Within ML-r²SCAN, Zn3SiGeSb2P4 (I-4) (at 300 K) is found to have an isotopically pure lattice thermal conductivity of 15.3 W/(m K).

GaInS3 (Pbam) (at 300 K) was studied in ML-r²SCAN, where its isotopically pure lattice thermal conductivity equals 4.0 W/(m K).

YSbSe3 (P21/m) (at a temperature of 300 K) was studied in ML-r²SCAN, where its isotopically pure lattice thermal conductivity equals 2.94 W/(m K).

Within ML-r2SCAN+U, MgTlVF6 (P312) (at 300 K) is found to have an isotopically pure lattice thermal conductivity of 1.23 W/(m K).

Within ML-r2SCAN+rVV10, YGeN3 (Cmc21) (temperature: 300) is found to have a mean lattice thermal conductivity with one isotope of each element at 300 K by the Boltzmann equation in r2SCAN of 13.8 W/(m K).

InGeCl7 (P21) (at 300 K) was studied in ML-r²SCAN, where its isotopically pure lattice thermal conductivity equals 0.37 W/(m K).

Li3Ca2TaO6 (C2/m) (at a temperature of 300 K) was studied in ML-r²SCAN, where its isotopically pure lattice thermal conductivity equals 2.29 W/(m K).

RbTa2Si2O5F9 (Pna21) (at a temperature of 300 K) was studied in ML-r2SCAN+U, where its isotopically pure lattice thermal conductivity equals 0.83 W/(m K).

Within ML-r2SCAN+rVV10, RbGaS2 (C2/c) is found to have a mean lattice thermal conductivity with one isotope of each element at 300 K by the Boltzmann equation in r2SCAN of 1.65 W/(m K).

Within ML-r²SCAN, BaBeSiB6O13 (Cmcm) (at 300 K) is found to have an isotopically pure lattice thermal conductivity of 14.4 W/(m K).

CuCdAlTe3 (C2221) (temperature: 300) was studied in ML-r²SCAN, where its mean lattice thermal conductivity with one isotope of each element at 300 K by the Boltzmann equation in r2SCAN equals 5.0 W/(m K).

Within ML-r²SCAN, HgGa4As4Se (R3m) (at a temperature of 300 K) is found to have an isotopically pure lattice thermal conductivity of 4.2 W/(m K).

ZnSi2TaN5 (P21) was studied in ML-r²SCAN, where its mean lattice thermal conductivity with one isotope of each element at 300 K by the Boltzmann equation in r2SCAN equals 19.6 W/(m K).

Y3GaO6 (Pc) (temperature: 300) was studied in ML-r²SCAN, where its mean lattice thermal conductivity with one isotope of each element at 300 K by the Boltzmann equation in r2SCAN equals 3.9 W/(m K).

Within ML-r²SCAN, ZrSn9O20 (P-1) (at a temperature of 300 K) is found to have an isotopically pure lattice thermal conductivity of 24.5 W/(m K).

Al3Si15C12N7 (R3m) (at 300 K) was studied in ML-r²SCAN, where its isotopically pure lattice thermal conductivity equals 238 W/(m K).

Within ML-r2SCAN+rVV10, K2Pd3Se4 (Fddd) is found to have a mean lattice thermal conductivity with one isotope of each element at 300 K by the Boltzmann equation in r2SCAN of 1.11 W/(m K).

Li2Ge3SeS5 (P21/c) was studied in ML-r2SCAN+rVV10, where its mean lattice thermal conductivity with one isotope of each element at 300 K by the Boltzmann equation in r2SCAN equals 1.76 W/(m K).

NaCdZnAlS4 (I-4) was studied in ML-r²SCAN, where its mean lattice thermal conductivity with one isotope of each element at 300 K by the Boltzmann equation in r2SCAN equals 3.8 W/(m K).

KMnAs (P4/nmm) (at a temperature of 300 K) was studied in ML-r2SCAN+rVV10, where its isotopically pure lattice thermal conductivity equals 5.5 W/(m K).

Within ML-r2SCAN+rVV10, Cs5SnSb2P (P21/c) (temperature: 300) is found to have a mean lattice thermal conductivity with one isotope of each element at 300 K by the Boltzmann equation in r2SCAN of 0.273 W/(m K).

ordered Ba0.75Ca0.25Zn2P2 (P1) (at a temperature of 300 K) was studied in ML-r²SCAN, where its isotopically pure lattice thermal conductivity equals 2.15 W/(m K).

Within ML-r2SCAN+U, BaNi(SeO4)2 (R-3) (at a temperature of 300 K) is found to have an isotopically pure lattice thermal conductivity of 2.66 W/(m K).

GaPO4·H2O (C2/c) (at 300 K) was studied in ML-r2SCAN+U, where its isotopically pure lattice thermal conductivity equals 5.2 W/(m K).